Properties predicted by machine learning for real and hypothetical materials (not simulated directly):

| Compound | Method | Remark | Young's modulus [GPa] |
|---|---|---|---|
| a-Si₀.₆₇B₀.₂₁Y₀.₁₂O₀.₇₉N₀.₇ | ML-r2SCAN+rVV10 | a learned potential made the glass | 125 |
| a-(TiO₂)₀.₇₃₄(Ga₂O₃)₀.₂₆₆ | ML-r2SCAN+rVV10 | a learned potential made the glass | 117 |
| amorphous Y72Ir28 oxynitride with 19% N | ML-r2SCAN+rVV10 | a learned potential made the glass | 105 |
| amorphous Ca₈₂B₁₅C₃ alloy (at.%) | ML-r²SCAN | a learned potential made the glass; the modulus is about 15% above a fully relaxed glass's | 19.4 |